Estimates, from a fitted model

For each compound: ML-estimated room-temperature thermal conductivity [W/(m K)]; ML-estimated bulk modulus B [GPa]
Ba2Sm0.95Ce0.05MoO6 | 2.0, 131
NaTlF4 | 1.7, 62
FeIn2Te4 | 1.7, 29.3
Rb2NiI2 | 0.72, 12.3
RbInTe2 | 0.9, 17.4
NbSbOs | 12, 177
Lu2SO6 | 3.9, 138
SiSe3 | 2.0, 13.7
cubic Cu0.87Zn0.13S (Fm-3m) | 6.1, 90
Tm0.001Mn0.999MoO4 | 2.3, 85
orthorhombic K2CuO2 (Immm) | 2.7, 46.8
CdBiS2I | 0.58, 35.5
Zn2CdP2 | 2.2, 70
Cr2O2Se | 6.2, 116
RbLiWCl8 | 0.75, 12.6
ZrCoGe | 7.1, 157
cubic Sn0.4Ba0.6S (Fm-3m) | 0.9, 37.2
DySc2SbO7 | 2.0, 181
GeYTe3 | 1.3, 29.6
B0.995Er0.005O4V | 9, 37.1
orthorhombic Ti6FeNi5 (Cmmm) | 16, 151
KY0.56Lu0.44F4 | 2.8, 58
Cd0.77Ba0.23F2 | 1.4, 77
CuSe2Bi | 0.76, 49.9
Li6PSn | 16, 29.5
Mg0.24Ga1.76O3 | 7.8, 187
MnGeTe3Pt2S4 | 1.9, 43.8
Sm2CrI6Cl3 | 0.62, 18.1
Gd5Sn3 | 1.7, 57
Cs2GeAs2 | 1.0, 16.5
Br0.08I0.92Cl | 0.66, 8.3
rhombohedral As0.06S0.94 (R-3) | 1.6, 10.5